Surrogate-model predictions

ML-estimated r2SCAN+rVV10 run on film of ThP (100) on PtP₂ (100) (remark: this method failed a lab check: work of separation) finished: work of separation = 2.3 J/m²